ML-r2SCAN gives Al2MnH5 in #107 (temperature: 300) an isotopically pure average lattice thermal conductivity at room temperature (r2SCAN, BTE) of 9.4 W/(m·K).
ML-HSE06 with spin–orbit coupling predicts that the In0.8125Al0.1875As/In0.8125Ga0.1875As heterojunction, (110) orientation, at the in-plane lattice constant of GaSb (remark: this method failed a lab check) has a band offset CBM(In0.8125Ga0.1875As) − CBM(In0.8125Al0.1875As) of -0.23 eV.
ML-r²SCAN+rVV10 predicts that Ca8As5Cl in #82 has an electron effective mass of 1.08 mₑ.
ML-HSE06 predicts that amorphous Sb76Sr15Ti9 oxynitride with 7% N (remark: a learned potential made the glass) has an estimated Eg including tail states of 3.25 eV.
ML-r²SCAN+rVV10 gives Ni2SbAs3 in #72 a formation energy per atom of -0.16 eV/atom.
an ML model of a dielectric-dependent hybrid with spin–orbit coupling predicts that the β-Al1.5In0.5O3/β-Al0.5In0.25Ga1.25O3 heterojunction, (010) orientation, at the in-plane lattice constant of β-Ga2O3 (remark: this method failed a lab check) has a band offset VBM(β-Al1.5In0.5O3) − VBM(β-Al0.5In0.25Ga1.25O3) of -0.33 eV.
ML-r2SCAN predicts that Tc in hcp Co at 700 K has a ΔG_seg at grain boundaries of -0.22 eV.
ML-r2SCAN predicts that crystalline Fe3Ta on amorphous Al2O3 with 2 O/nm² between them (remark: a learned potential made the glass) has a W_sep (unrelaxed) of 2.54 J/m^2.
ML-r²SCAN+rVV10 gives Ru(0001) on top of Ti2N(111) (remark: this method failed a lab check) a work of separation of 4.12 J/m^2.
ML-r2SCAN gives a-Co53Si25P22 (remark: a learned potential made the glass; the modulus is about 15% above a fully relaxed glass's) a Young's modulus E of 183 GPa.
ML-r2SCAN predicts that RhSr3Ge3 in #122 has an estimated electronic band gap of 0.00 eV.
ML-r²SCAN+rVV10 with HSE06 band edges predicts that B on P's site in In7AlP8 in F-43m (in the growth that favours it most) (remark: further charges may be stable) has a formation energy (EF = Eg/2) of 2.91 eV.
ML-r2SCAN predicts that a (20-25)-oriented surface of Ir3Mg2Si in #166 has a work function φ of 4.24 eV.
ML-r²SCAN+rVV10 gives amorphous Pb85Ga15 oxide (remark: a learned potential made the glass) a Young's modulus E of 32.6 GPa.
ML-r2SCAN gives Yb on α-Ga2O3(0001) an interface energy of -6.57 J/m^2.
ML-HSE06 with spin–orbit coupling predicts that the In0.375Al0.375Ga0.25P0.9375Sb0.0625/AlAs0.9375P0.0625 heterojunction, (110) orientation, at the in-plane lattice constant of GaAs (remark: this method failed a lab check) has a band offset VBM(In0.375Al0.375Ga0.25P0.9375Sb0.0625) − VBM(AlAs0.9375P0.0625) of 0.13 eV.
ML-HSE06 gives a N-on-In antisite in In3GaN4 in #8 (remark: further charges may be stable) a donor level (+/0) above Ev of 0.95 eV.
ML-r2SCAN gives Li2Zn3O4 in C2/c (at 300 K) an isotopically pure lattice thermal conductivity of 8.7 W/(m·K).
ML-HSE06 predicts that amorphous Si9Ge5Ga86 (remark: a learned potential made the glass) has an estimated bandgap without tail states of 1.97 eV.
ML-r2SCAN gives Co12PtLa4 in #229 an intrinsic resistivity at 300 K of 74 μΩ cm.
ML-r2SCAN gives Hf3Ti2GeSc8 in #187 an intrinsic resistivity at 300 K of 127 μΩ cm.
ML-r²SCAN+rVV10 predicts that HfAg2I2Cl4 in #13 has a mh* of 1.37 mₑ.
ML-HSE06 gives Sr2CoRhO6 in C2/m an estimated electronic band gap of 0.11 eV.
ML-r²SCAN+rVV10 predicts that Os(0001) on top of Si2N2O(010) (remark: this method failed a lab check) has a work of separation of 2.44 J/m^2.